Estimates for ideal, clean interfaces

Formula	Functional	Remark	Ideal work of separation [J/m^2]
film of Ra (100) on VIr3 (110)	surrogate r2SCAN+rVV10	-	2.11
film of Bi2Te3 (0001) on ε-GaSe (0001)	surrogate r2SCAN+rVV10	-	0.21
film of Cu3TaTe4 (100) on Ba2ZrO4 (001)	surrogate r2SCAN+rVV10	-	0.82
film of HfN (100) on BaCl2 (100)	surrogate r2SCAN+rVV10	this method failed a lab check: work of separation	0.7
film of NiAs (10-10) on LaNi2 (100)	surrogate r2SCAN+rVV10	-	3.1
film of MgAg (111) on RbLuS2 (0001)	surrogate r2SCAN+rVV10	this method failed a lab check: work of separation	0.33
film of BeAl2O4 (010) on BeO (11-20)	surrogate r2SCAN+rVV10	-	1.24
film of Li (100) on YB2 (11-20)	surrogate r2SCAN+rVV10	-	1.71
film of Hf3Ge2 (100) on LaH2 (110)	surrogate r2SCAN+rVV10	-	1.72
film of hexagonal La (0001) on GaP (111)B	surrogate r2SCAN+rVV10	this method failed a lab check: work of separation	2.63
film of monoclinic MoO2 (100) on MoN (11-20)	surrogate r2SCAN+rVV10	-	3.02
film of Nb3Al2C (100) on Pt2Ge3 (201)	surrogate r2SCAN+rVV10	-	3.11
film of Zr5Te4 (110) on GeSe (100)	surrogate r2SCAN+rVV10	this method failed a lab check: work of separation	0.57
film of Cr2AlC (0001) on NaScO2 (0001)	surrogate r2SCAN+rVV10	this method failed a lab check: work of separation	0.7
Sr (111)/ilmenite-structured MgTiO3 (10−14) interface	surrogate r2SCAN+rVV10	this method failed a lab check: a work of adhesion's change between two substrates	1.12
film of CuTe (001) on hexagonal NbN (10-10)	surrogate r2SCAN+rVV10	-	0.37
film of Ta2B (211) on NbAu2 (10-11)	surrogate r2SCAN+rVV10	-	4.22
film of HfRu (110) on Co2Al9 (001)	surrogate r2SCAN+rVV10	-	3.99
film of LuS (100) on CuAl (001)	surrogate r2SCAN+rVV10	-	1.95
Ca (111)/rock salt-structured CaO (110) interface	surrogate r2SCAN+rVV10	this method failed a lab check: a work of adhesion's change between two substrates	1.29
Pmmn Ag3Sn(100) on P63/mmc Hf3Al3C5(0001)	surrogate r2SCAN+rVV10	-	2.34
film of Nb (110) on BaZrN2 (001)	surrogate r2SCAN+rVV10	this method failed a lab check: work of separation	0.83
P63/mmc TaS2(0001) on I-42d CdSnAs2(110)	surrogate r2SCAN+rVV10	this method failed a lab check: work of separation	0.38
film of Zr3Te (110) on Hf (0001)	surrogate r2SCAN+rVV10	-	3.84